Provenance: each value below was estimated by a machine-learned model emulating the named method, and none was calculated or measured. Some random noise has been added.

In this work, the pair binding energy (neutral charge states, negative if unbound) for substitutional Sc on the W site and a single Ta adatom in adjacent positions in the monolayer WSe2 lattice at the ML-estimated HSE06 level is 1.26 eV.
Within the ML-estimated HSE06 approximation, the binding energy for a defect pair in Ga2O3 with an interstitial N atom next to interstitial W (remark: all defects neutral) takes the value 5.80 eV.
The ML-estimated HSE06 value of the association energy (energy released on pairing, with all species neutral) for the first-neighbour pair formed by Sr at a site normally held by Al and S at an interstitial site in zinc-blende AlAs is about 0.86 eV.
We report the ML-estimated HSE06 defect-pair binding energy for the 1NN complex of P on the Si sublattice with the O vacancy in hafnon, HfSiO4 (remark: all defects neutral) as 1.30 eV.
Modelling the 1NN complex of an extra Ti atom between lattice sites with Ge on the Zr sublattice in zircon, ZrSiO4 with ML-estimated HSE06, one finds that the binding energy (cost of moving the two defects far apart, all species neutral) is about 4.2 eV.
